Machine-learning estimates, not calculations

{"compound": "HfO2", "space_group": "Pca21", "system": "Sc substituting for Hf paired with interstitial Li", "method": "estimated HSE06", "remark": "shallow levels aren't counted", "+1/0 level, VBM-referenced [eV]": 0.51}